Machine-learning estimates, not calculations

Crystal	Space group	Case	Functional	Result
wurtzite aluminum nitride	P6₃mc	vanadium interstitial next to a potassium interstitial	estimated HSE06	association energy (energy cost of separating the pair) for Fermi level at the conduction band minimum 1.14 eV
polar orthorhombic HfO2	-	Hf_O substitution paired with an extra, interstitial O atom	surrogate HSE06	complex binding energy, Hf_O(+6) + O_i(-1) → Hf_O–O_i(+5) 3.02 eV
hexagonal La2O3	P-3m1	one P atom in place of a host La atom and one Sr atom in place of a host La atom side by side	estimated HSE06	equilibrium binding energy at the conduction band's bottom -0.2 eV
2H-WSe2	P63/mmc	Sn_W substitutional defect with O on the Se sublattice as its nearest neighbour	ML-estimated HSE06	binding energy when E_F lies at the valence band's top 0.23 eV
diamond cubic Si	Fd-3m	In on Si's site next to interstitial N	ML-HSE06	E_B (neutral) 1.45 eV
rutile TiO2	-	Si_O substitutional defect and N at a site normally held by O on neighbouring sites	estimated HSE06	binding energy (positive if they attract) (Fermi level at mid-gap) 1.41 eV
HfZrO4	Pc	one Y atom in place of a host Hf atom next to Cu at an interstitial site, an ordered alloy	ML-HSE06	fixed-charge binding energy (q = -2) 0.14 eV
zinc-blende GaAs	F-43m	Si_Ga substitution paired with a Na_i interstitial	ML-estimated HSE06	binding energy associated with Si_Ga(+1) + Na_i(+1) → Si_Ga–Na_i(+2) -0.37 eV